# Learned estimates of DFT results (not first-principles results)

Formula; Space group; System; Method; Remark; Result
Y2O2S; P-3m1; Zr on Y's site; ML-r²SCAN with HSE06 band edges; further charges may be stable; transition level above valence band (0/-1) 3.92 eV
Ba2MgC6O6N6; R-3; interstitial H, in the growth that favours it most; ML-r²SCAN with HSE06 band edges; further charges may be stable; formation energy with Fermi level in mid gap 1.42 eV
amorphous Si35Al35Zr20Sr10 oxide; -; -; ML-r²SCAN with HSE06's shift; "a learned potential made the glass; this method failed a lab check"; estimated Tauc gap 5.77 eV
Mg4Si7O18; Cccm; -; ML-r²SCAN; -; mean lattice thermal conductivity with one isotope of each element at 300 K by the Boltzmann equation in r2SCAN 4.5 W/(m K)
Be(0001)/Al(111) junction, lattice match 2; -; -; ML-r²SCAN+rVV10; this method failed a lab check; work of separation 2.22 J/m²
NbAs(001)/CoGa(110) junction; -; -; ML-r²SCAN+rVV10; this method failed a lab check; work of separation 4.07 J/m²
Ti2N/ZnS(001) Schottky junction; -; -; ML-r²SCAN; -; interface energy 0.40 J/m²
AgAlGeO4; I-4; -; ML-r²SCAN; -; estimated band gap 2.19 eV
SrRuO3(010)/Cu2ZnGeSe4(001); -; -; ML-r²SCAN+rVV10 with HSE06 band edges; this method failed a lab check; electron barrier 0.03 eV
P63/mmc Hf(0001) on Fd-3m C(111); -; -; ML-r²SCAN+rVV10 with HSE06 band edges; this method failed a lab check; electron barrier 4.21 eV
Mg14Zn8SiNiIr7O46; R3; -; ML-HSE06; -; estimated band gap 1.07 eV
CsRbPdS2; Imm2; Va_S⁰ defect, S-rich; ML-r²SCAN+rVV10; -; formation energy 2.76 eV
SrGa3Au; I4mm; -; ML-r²SCAN; -; estimated band gap 0.00 eV
CsSb2; C2/m; Ge_Sb defect; ML-r²SCAN+rVV10 with HSE06 band edges; further charges may be stable; transition level above valence band (0/-1) 0.24 eV
ErCuSe2; Pnma; -; ML-DD-RSH-CAM with spin-orbit coupling; 4f levels left out; estimated band gap 2.48 eV
junction between Ge and AlP0.625As0.375 grown on Al0.75Ga0.25As(001); -; -; ML-HSE06 + spin-orbit coupling; this method failed a lab check; hole barrier from the first layer into the second 1.39 eV